| Crystal | Symmetry | Case | Theory | Remark | Result |
|---|---|---|---|---|---|
| rhombohedral Mn4PtO6 | R-3c | Mn and Pt on each other's sites, charge: 0 | ML-r²SCAN | - | formation energy of a close antisite pair 1.37 eV |
| KTlEr4Ta2W4O24 | P-1 | - | ML-PBE0 | 4f levels left out | predicted E_gap 5.41 eV |
| orthorhombic RuO (021) surface | Pmmn | - | ML-r²SCAN | - | work function 4.86 eV |
| monoclinic LiGaNbN3 | P2_1 | - | ML-r²SCAN | - | high-frequency dielectric constant ε_∞ 5.87 |
| SiTe8Se7O32 | P1 | (-121) surface | ML-r²SCAN | - | E_surf 0.37 J/m^2 |
| a-Te51P7Se42 | - | - | ML-r²SCAN+rVV10 | a learned potential made the glass | elastic modulus 16.9 GPa |
| monoclinic Lu2GeO5 | C2/c | - | ML-r²SCAN | without LO-TO splitting | highest phonon wavenumber at q = 0 (without LO–TO splitting) 848 1/cm |
| Sb3Si in contact with amorphous SiO2 | - | - | ML-r²SCAN | a learned potential made the glass; this method failed a lab check | gate electrode EWF 4.23 eV |
| Ba2Nb3Te2W3Se17 | Pm | - | ML-HSE06 | - | predicted E_gap 0.00 eV |
| In0.6875Al0.3125As/Al0.875Ga0.125As0.3125Sb0.6875 on GaSb(110) | - | - | ML-HSE06+SOC | this method failed a lab check | conduction band offset ΔE_c (positive if lower in In0.6875Al0.3125As) 1.04 eV |
| trigonal SrCaSnSe2S2 | P3_121 | - | ML-r²SCAN | - | predicted E_gap 2.26 eV |
| β-Ga2O3/β-Al1.5Ga0.5O3 grown on β-Al0.75In0.5Ga0.75O3(001) | - | - | an ML model of a dielectric-dependent hybrid+SOC | this method failed a lab check | valence band offset ΔE_v (positive if lower in β-Al1.5Ga0.5O3) 0.29 eV |